ML-r2SCAN+rVV10 predicts that amorphous S22Ti34Sb18Se26 (remark: a learned potential made the glass) has a density of 4.65 g/cm³.

ML-r2SCAN meta-GGA predicts that a neutral Ni vacancy in WMo2Ni3Pt3 (Pmmn) (Ni-rich) has a defect formation energy of 1.96 eV.

ML-r2SCAN meta-GGA gives AlCaBa (I4mm, #107) a shear modulus of 13.5 GPa.

ML-r2SCAN+rVV10 predicts that Ca(001) on Al-ended LiAlO2(101) (γ-LiAlO2 structure) (remark: this method failed a lab check) has a work of separation of 1.79 J/m².

ML-r2SCAN meta-GGA predicts that AuCuSc4Sb2 (P-6m2, #187) has a plasma frequency of 2.39 eV.

ML-r2SCAN with HSE06 band edges predicts that Ta5Si3 on AlGaN2(10-10) (remark: this method failed a lab check) has an electron barrier of 1.66 eV.

ML-r2SCAN+rVV10 with HSE06 band edges gives an IrTe2 contact to monolayer BiOBr (remark: this method failed a lab check) an electron barrier of 0.17 eV.

ML-r2SCAN meta-GGA predicts that Au2GaScSm4O12 (Fm-3m, #225) (300 K) has an isotopically pure lattice thermal conductivity of 3.9 W/(m K).

ML-r2SCAN meta-GGA predicts that In3HgY12 (P4/mmm, #123) has a plasma frequency of 2.19 eV.

ML-r2SCAN meta-GGA gives a neutral O vacancy (V_O) in Sr4Po5O15 (C2/m, #12) (O-rich limit) a defect formation energy of 1.36 eV.

ML-HSE06 with spin–orbit coupling predicts that the junction between MgSeTe (Te fraction 0.25) and CdSeTe (Te fraction 0.1875) grown on Zn0.75Cd0.25Te(001) (remark: this method failed a lab check) has a hole barrier from the first layer into the second of -0.48 eV.

ML-r2SCAN+rVV10 gives a-W0.62La0.28Zr0.1O0.992N0.992 (remark: a learned potential made the glass) a density of 7.48 g/cm³.

ML-r2SCAN+rVV10 predicts that Pm-3m NiAl(110) on P63/mmc Os(10-11) (remark: this method failed a lab check) has a work of separation of 4.79 J/m².

ML-r2SCAN+U gives MoAlInO6 (P42nm, #102) a hole mass of 1.94 m_e.

ML-r2SCAN meta-GGA gives the (102) Aurivillius-phase barium bismuth niobate surface (from the bulk band edges) an ionization energy of 6.05 eV.

ML-r2SCAN meta-GGA predicts that a single Ge ↔ Ce site swap in CeCd2GeP4 (I-4, #82) (charge: 0) has an energy to exchange two nearby atoms of 2.42 eV.

ML-r2SCAN meta-GGA gives amorphous SiO2/HfO2 with a mixed-oxide dipole layer (75% Mo, 25% Ta) (remark: a learned potential made the glass; this method failed a lab check; the HfO2 is largely crystalline) a threshold shift of -0.265 V.

ML-HSE06 hybrid DFT gives V4Cd2IrAuSe2 (C2/m) a predicted band gap of 0.00 eV.

ML-HSE06 hybrid DFT predicts that Ca3Na2Cl8 (R-3m, #166) has a predicted band gap of 6.79 eV.

an ML model of the study of adsorption in HSE06 (starting from r2SCAN+rVV10's structures) predicts that the (100) surface of GdC4O4 (I4/mcm) has an adsorption energy of CO by HSE06 of -0.36 eV.

ML-r2SCAN meta-GGA gives Ir as a dilute alloying solute in aluminum (Al) (P63/mmc, #194) a heat of solution from its element of -2.19 eV.

ML-r2SCAN, from the Fermi surface predicts that Ti3GeC (Cmcm, #63) has a mean plasma frequency of 3.79 eV.

ML-r2SCAN meta-GGA predicts that Hf2NiIr4Rh2 (P-42m) has a plasma frequency of 4.54 eV.

ML-r2SCAN meta-GGA predicts that Au3MgAs4 (P4/mmm, #123) has a predicted band gap of 0.00 eV.

ML-DFT (PBEsol) predicts that the (013) surface of Al2Au (Pnma) has a work function of 4.41 eV.

ML-r2SCAN meta-GGA gives amorphous SiO2/HfO2 with a mixed-oxide dipole layer (75% Y, 25% Po) (remark: a learned potential made the glass; this method failed a lab check; the HfO2 is largely crystalline) a threshold shift of -0.684 V.

ML-r2SCAN+rVV10 predicts that 2L-CaHI (remark: this method failed a lab check) has a work of separation of 0.229 J/m².

ML-r2SCAN meta-GGA gives a Hf5Sn3 contact to CdSe(000-1) an interface energy of -0.34 J/m².

ML-r2SCAN, quasi-harmonic to first order gives Ni6Sb2P (P-62m, #189) a mean linear thermal expansion at 300 K by r2SCAN of 15.7 10⁻⁶/K.

ML-r2SCAN meta-GGA predicts that ordered YAl1.5Ga1.5O6 (R-3, #148) has an electronic permittivity by r2SCAN of 3.66.

ML-r2SCAN meta-GGA gives the (010) Ta7C9 surface (Immm, #71) a surface energy of 1.62 J/m2.

ML-r2SCAN meta-GGA predicts that Mg2B3C3 (P63/mcm) has a bulk modulus of 169 GPa.